# Output of a DFT surrogate for possibly hypothetical materials

## monoclinic UV2W2O14 (P2/m), diffusion of interstitial W, ion charge: 1, path: the easiest
ML-r2SCAN on a learned potential's paths results
migration barrier E_m: 1.8 eV

## tetragonal Zn2OS (I-42d), diffusion of interstitial O, path: the easiest
ML-r2SCAN on a learned potential's paths results
migration barrier E_m: 0.9 eV